Learned estimates of DFT results for known or invented materials (not first-principles results):

| Compound | Space group | Theory | Remark | Result |
|---|---|---|---|---|
| Ba2La3EuAs5 | P4/nmm, No. 129 | ML-r²SCAN+rVV10 | - | plasma frequency ω_p 0.7 eV |
| CuRhIr2 | I4/mmm, No. 139 | ML-r²SCAN | - | plasma frequency ω_p 5.9 eV |
| Ir(001) on LiTaO3(11−20) (lithium niobate structure) | - | ML-r²SCAN+rVV10 with HSE06 band edges | - | electron Schottky barrier 1.9 eV |
| Ba2HfSe4 | P2_1/m, No. 11 | ML-r²SCAN | - | ion-clamped dielectric constant (r²SCAN) 5.0 |
| HfZr4CdNi6 | Cmcm, No. 63 | ML-r²SCAN | - | intrinsic resistivity at 300 K 53 μΩ-cm |
| a-Al27.3Hf15.4O28.7N28.7 | - | ML-r²SCAN | a learned potential made the glass | static k value 15 |
| Sc4Bi2InGa | P6_3mc, No. 186 | ML-r²SCAN | - | plasma frequency ω_p 2.0 eV |
| tetragonal CuGaS2(101)/tetragonal VNi3(112) | - | ML-r²SCAN+rVV10 | this method failed a lab check | work per unit area to separate the interface into two free surfaces 2.2 J/m2 |
| Ca3Y3Ge8Au4 | P4/mmm, No. 123 | ML-r²SCAN | - | plasma frequency ω_p 3.4 eV |
| NdCoAl4 | Pmma, No. 51 | ML-r²SCAN | - | formation energy per atom -0.5 eV/atom |
| Zr6FeAl2/β-Ga2O3(010) | - | ML-r²SCAN | - | specific interface energy γ_i -2.1 J/m2 |
| Co9Si15Sb3As | P3m1, No. 156 | ML-r²SCAN | - | predicted energy band gap 0.0 eV |
| a-Si30.6Al4.4Y1.5O50.9N12.7 | - | an ML model of a learned potential | - | mass density (ρ) 2.6 g cm⁻³ |
| amorphous Si74Ca26 oxynitride with 11% N | - | ML-r²SCAN with HSE06's shift | a learned potential made the glass; this method failed a lab check | predicted Tauc gap 6.0 eV |
| AlGaN (6.25% Al)/MgZnO (25% Mg) heterostructure on a (0001) GaN substrate | - | ML-HSE06 + spin-orbit coupling | this method failed a lab check | CBM of Mg0.25Zn0.75O relative to Al0.0625Ga0.9375N -0.1 eV |
| NaAg4 | I4/mmm, No. 139 | ML-r²SCAN | - | intrinsic resistivity at 300 K 4.5 μΩ-cm |